Machine-learning estimates, not calculations

Calculations on Ni$_3$N(0001) covered by LuMg(111) with surrogate r2SCAN+rVV10 yield a work of separation (WoS) of 4.06 J/m².
With surrogate r2SCAN+rVV10, we obtain for BaBiO$_3$(010) covered by Nb$_2$Se$_3$(10$\bar{1}$) (remark: this method failed a lab check: work of separation) a work of separation (WoS) of 1.09 J/m².
Calculations on Fm-3m VH2(110) on Fd-3m Bi2Ir2O7(110) with surrogate r2SCAN+rVV10 yield a work of separation (WoS) of 3.33 J/m².
With surrogate r2SCAN+rVV10, we obtain for NaI(100) covered by CaTi$_2$O$_4$(001) (remark: this method failed a lab check: work of separation) a work of separation (WoS) of 0.53 J/m².
With surrogate r2SCAN+rVV10, we obtain for CoAl$_2$O$_4$(110) covered by BiInO$_3$(100) a work of separation (WoS) of 2.67 J/m².
With surrogate r2SCAN+rVV10, we obtain for the Sn(100)–Mo$_2$C(111) interface (remark: this method has passed no lab check, and failed one on pairs that react) an interfacial cleavage energy of 2.55 J/m².
Calculations on LaCu$_2$(0001) covered by Tb(0001) with surrogate r2SCAN+rVV10 yield a work of separation (WoS) of 2.87 J/m².
With surrogate r2SCAN+rVV10, we obtain for the Hf(0001)–MoC(10$\bar{1}$1) interface (remark: this method has passed no lab check, and failed one on pairs that react) an interfacial cleavage energy of 4.57 J/m².